Machine-learning estimates, not calculations

R-3m KLaO2(10-14) on Fm-3m LaN(100) by ML-estimated r2SCAN+rVV10 => work of separation (WoS) 1.44 J/m2
BeO(11$\bar{2}$0)/MnTe(10$\bar{1}$0) interface by ML-estimated r2SCAN+rVV10 => work of separation (WoS) 0.23 J/m2
ScB$_{2}$(11$\bar{2}$0)/BaGeO$_{3}$(001) interface by ML-estimated r2SCAN+rVV10 (remark: this method failed a lab check: work of separation) => work of separation (WoS) 1.52 J/m2
TiSi$_{2}$(010) [Fddd]/Pt$_{3}$Ge(101) interface by ML-estimated r2SCAN+rVV10 => work of separation (WoS) 3.68 J/m2
PtSi(100)/PdCu$_{3}$(100) interface by ML-estimated r2SCAN+rVV10 => work of separation (WoS) 3.27 J/m2
VIr$_{3}$(111)/ScRh$_{3}$(100) interface by ML-estimated r2SCAN+rVV10 => work of separation (WoS) 4.94 J/m2
PaAs(100)/Ba$_{2}$NF(10$\bar{1}$4) interface by ML-estimated r2SCAN+rVV10 (remark: this method failed a lab check: work of separation) => work of separation (WoS) 1.94 J/m2
monoclinic MoO$_{2}$(010)/Au(100) interface by ML-estimated r2SCAN+rVV10 => work of separation (WoS) 0.65 J/m2
Fm-3m HfN(100) on Fm-3m LaSb(100) by ML-estimated r2SCAN+rVV10 => work of separation (WoS) 1.37 J/m2
Ag$_{2}$BaSnS$_{4}$(001)/ZnTe(110) interface by ML-estimated r2SCAN+rVV10 => work of separation (WoS) 0.32 J/m2
Nb(110) deposited on Si-terminated CoSi(111) (FeSi structure) by ML-estimated r2SCAN+rVV10 (remark: this method has passed no lab check, and failed one on pairs that react) => interfacial cleavage energy 4.45 J/m2
Ir(111) deposited on TaN-terminated Ta$_{2}$N(11$\bar{2}$1) (ε-Fe2N structure) by ML-estimated r2SCAN+rVV10 (remark: this method has passed no lab check, and failed one on pairs that react) => interfacial cleavage energy 5.25 J/m2
RuAl(100)/SrHBr(001) interface by ML-estimated r2SCAN+rVV10 (remark: this method failed a lab check: work of separation) => work of separation (WoS) 0.92 J/m2
Fe$_{3}$O$_{4}$(110)/InGaP$_{2}$(112) [zincblende (110)] interface by ML-estimated r2SCAN+rVV10 (remark: this method failed a lab check: work of separation) => work of separation (WoS) 1.12 J/m2
PbTi$_{3}$O$_{7}$(100)/GaP(110) interface by ML-estimated r2SCAN+rVV10 => work of separation (WoS) 0.95 J/m2
Sr$_{3}$SnO(110)/GaSb(110) interface by ML-estimated r2SCAN+rVV10 (remark: this method failed a lab check: work of separation) => work of separation (WoS) 0.94 J/m2
RuAs$_{2}$(010)/TlCl(110) interface by ML-estimated r2SCAN+rVV10 => work of separation (WoS) 0.63 J/m2
Zr(0001) deposited on RhSi(001) (FeSi structure) by ML-estimated r2SCAN+rVV10 (remark: this method has passed no lab check, and failed one on pairs that react) => interfacial cleavage energy 3.97 J/m2
Pbcn FeAl3Si2(100) on I41/amd YSi2(101) by ML-estimated r2SCAN+rVV10 => work of separation (WoS) 1.99 J/m2
IrGe(101)/PtSb(10$\bar{1}$0) interface by ML-estimated r2SCAN+rVV10 => work of separation (WoS) 1.95 J/m2
Pm-3m SmRh(110) on P4/mbm Nb3B2(100) by ML-estimated r2SCAN+rVV10 => work of separation (WoS) 3.54 J/m2
Pb(111) on Ta-ended Ta2N(10−11) (ε-Fe2N structure) by ML-estimated r2SCAN+rVV10 (remark: this method has passed no lab check, and failed one on pairs that react) => interfacial cleavage energy 2.68 J/m2
Sr$_{2}$Nb$_{2}$O$_{7}$(010)/AgAlS$_{2}$(101) interface by ML-estimated r2SCAN+rVV10 => work of separation (WoS) 0.63 J/m2
Fm-3m NiO(100) on I4/mmm SrO2(001) by ML-estimated r2SCAN+rVV10 => work of separation (WoS) 0.83 J/m2